According to ML-r2SCAN+rVV10, the (100) face of HfFeS3 [P2_1/m] has a work function of 5.18 eV.
According to ML-r2SCAN+rVV10, a ZrS2(0001)/Ta2O5(110) stack (remark: this method failed a lab check) has a work of separation of 0.40 J/m².
According to ML-DFT (r2SCAN), HgZn2V4O13 [P4] has a static dielectric constant of 12.2.
At the ML-DFT (r2SCAN) level, the (01-18) face of Co3Zr2Ge2 [R3m] shows a surface energy of 1.88 J/m².
At the ML-DFT (PBEsol) level, the (151) face of Rh3YO6 [Cmmm] shows a work function of 4.64 eV.
At the ML-r2SCAN on a learned potential's paths level, diffusion of interstitial lanthanum in VLaSe4 [I4_1/amd] (ion charge: 3, path: the easiest) shows a migration barrier of 0.70 eV.
According to ML-r2SCAN+rVV10, amorphous Ti78B22 oxide (remark: a learned potential made the glass) has a Young's modulus of 107 GPa.
At the ML-r2SCAN with HSE06 band edges level, the point defect N_Te in TeO2 [P4_12_12] (in the growth that favours it most) (remark: further charges may be stable) shows a formation energy with Fermi level in mid gap of 3.35 eV.
At the ML-r2SCAN with HSE06 band edges level, ZrNi on ZnO(10-10) (remark: this method failed a lab check) shows an electron barrier of -0.28 eV.
At the ML-r2SCAN+rVV10 level, Be2SSe [Cmmm] shows a bulk modulus of 83 GPa.
According to ML-r2SCAN+rVV10 with HSE06 band edges, Mo(110) on SiC(110) (zinc blende structure) has an electron barrier of 0.55 eV.
According to ML-DFT (r2SCAN), YNiF6 [P-1] has a mean linear thermal expansion at 300 K of 20.0 ppm/K.
At the ML-r2SCAN+rVV10 level, a dilute Y impurity in C [P6_3/mmc] shows a heat of solution from its element of 6.16 eV.
At the ML-DFT (r2SCAN) level, amorphous FeCoP (atomic ratio Fe:Co:P = 57:21:22) (remark: a learned potential made the glass) shows a formation energy of -0.14 eV/atom.
According to ML-r2SCAN+rVV10, monolayer h-BN on Ca2N has a unrelaxed work of separation of 0.42 J/m².
At the ML-DFT (r2SCAN) level, NbZr2Ge3 [I4/mmm] shows a predicted band gap of 0.00 eV.
At the ML-DFT (r2SCAN) level, Nb4SiBi2 [I4/mcm] shows a plasma frequency of 2.85 eV.
At the ML-DFT (r2SCAN) level, KCs2SbF6 [I4/m] shows a mean lattice thermal conductivity with one isotope of each element at 300 K by the Boltzmann equation in r2SCAN of 0.55 W/(m K).
According to ML-DFT (r2SCAN), Zn4Ni2Ti3 [C2/m] has a bulk modulus of 134 GPa.
According to an ML model of the study of adsorption in HSE06+D4 (starting from r2SCAN's structures), the (001) surface of AlCoSi [Pnma] has an adsorption energy of N by HSE06+D4 of -0.85 eV.
At the ML-r2SCAN+rVV10 level, 1L-α-In2Se3 (tetrahedral In down)/Sn(100) shows a unrelaxed work of separation of 0.30 J/m².
At the ML-DFT (r2SCAN) level, Sn2Ti6NiSr18O36 [Fmmm] (remark: without LO-TO splitting) shows a highest zone-center phonon of 795 cm⁻¹.
According to ML-r2SCAN with HSE06 band edges, the point defect Mg_Sc in WScN3 [P2_1/m] (remark: further charges may be stable) has a transition level above valence band (0/-1) of 0.29 eV.
According to ML-r2SCAN+rVV10, amorphous Si–Ca–B–O (27.5 at.% Si, 5.7 at.% Ca, 2.5 at.% B and 64.3 at.% O) (remark: a learned potential made the glass) has a formation energy of -3.00 eV/atom.
At the ML-r2SCAN+rVV10 level, CuPd(110) on NiSi2(111) (fluorite structure) (remark: this method failed a lab check) shows a work of separation of 3.34 J/m².
At the ML-r2SCAN with HSE06's shift level, amorphous Ti–Nb–O (16.7 at.% Ti, 14.2 at.% Nb and 69 at.% O) (remark: a learned potential made the glass; this method failed a lab check) shows a predicted Tauc gap of 4.06 eV.
According to ML-hybrid DFT (HSE06), ThY2SiO8 [Pm] has a predicted band gap of 4.61 eV.
At the ML-DD-RSH-CAM level, the point defect Ti_Zr in Zr2BaO5 [Pnma] (remark: further charges may be stable) shows a transition level above valence band (+1/0) of 1.59 eV.
According to ML-r2SCAN+rVV10, amorphous Ta–Hf–Sc–O (20.5 at.% Ta, 8.1 at.% Hf, 1.5 at.% Sc and 69.8 at.% O) (remark: a learned potential made the glass) has a formation energy of -3.23 eV/atom.
According to ML-DFT (r2SCAN), Ga2SrAs2O [P312] has an electron effective mass of 0.154 electron masses.
According to ML-DFT (r2SCAN), the (010) face of Al2GaP3 [Cc] (from the bulk band edges) has an ionization energy of 5.78 eV.
At the ML-DFT (r2SCAN) level, Mg6SbAsN2 [Pmmn] shows a static dielectric constant of 24.2.